Surrogate-model predictions

Calculations on Be migration by the interstitial mechanism in SiC in P63mc (4H, charge 0) with estimated r2SCAN yield a migration barrier of 1.86 eV.